Machine-learning estimates, not calculations

We ran surrogate r2SCAN+rVV10 on Co2MnGa(110) (Fm-3m) deposited on HfRu(110) (Pm-3m) and found that its work of separation is 4.4 J/m2.
When MgTe2O5(001) (Pbcn) deposited on LiOH(001) (P4/nmm) is calculated with surrogate r2SCAN+rVV10, the work of separation is 0.21 J/m2.
When ZnS(100) (F-43m) deposited on CaI2(0001) (P-3m1) is calculated with surrogate r2SCAN+rVV10, the work of separation is 0.22 J/m2.
When TmTl(110) (Pm-3m) deposited on TiAl3(112) (I4/mmm) is calculated with surrogate r2SCAN+rVV10, the work of separation is 2.25 J/m2.
When Nd(0001) (P63/mmc) deposited on NiAl(111) (Pm-3m) is calculated with surrogate r2SCAN+rVV10, the work of separation is 3.23 J/m2.
We ran surrogate r2SCAN+rVV10 on V2AlC(10-10) (P63/mmc) deposited on InTe(100) (Fm-3m) and found that its work of separation is 1.08 J/m2.
When Nd(0001) (P63/mmc) deposited on WC(11-20) (P-6m2) is calculated with surrogate r2SCAN+rVV10, the work of separation is 3.42 J/m2.
We ran surrogate r2SCAN+rVV10 on InTe(100) (Fm-3m) deposited on GaSb(100) (F-43m) (remark: this method failed a lab check: work of separation) and found that its work of separation is 0.71 J/m2.
When Im-3m Na(110) on C2/m Ga2O3(100) is calculated with surrogate r2SCAN+rVV10 (remark: this method failed a lab check: work of separation), the work of separation is 0.79 J/m2.
We ran surrogate r2SCAN+rVV10 on GaS(0001) (P63/mmc) deposited on Sr2PdO3(001) (Immm) and found that its work of separation is 0.41 J/m2.
We ran surrogate r2SCAN+rVV10 on Pbcn W2C(101) on I4/mmm Ba2ZnN2(101) (remark: this method failed a lab check: work of separation) and found that its work of separation is 2.52 J/m2.
We ran surrogate r2SCAN+rVV10 on Sm(0001) (P63/mmc) deposited on RbTmS2(10-14) (R-3m) (remark: this method failed a lab check: work of separation) and found that its work of separation is 1.45 J/m2.
When SrS(100) (Fm-3m) deposited on CsCl(110) (Pm-3m) is calculated with surrogate r2SCAN+rVV10, the work of separation is 0.28 J/m2.
When Al(111) (Fm-3m) deposited on IrF3(10-14) (R-3c) is calculated with surrogate r2SCAN+rVV10 (remark: this method failed a lab check: work of separation), the work of separation is 3.73 J/m2.
We ran surrogate r2SCAN+rVV10 on P4/nmm TaMoN(001) on Pna21 BiInO3(010) (remark: this method failed a lab check: work of separation) and found that its work of separation is 1.79 J/m2.
We ran surrogate r2SCAN+rVV10 on PrCd(100) (Pm-3m) deposited on WS2(0001) (P63/mmc) (remark: this method failed a lab check: work of separation) and found that its work of separation is 1.28 J/m2.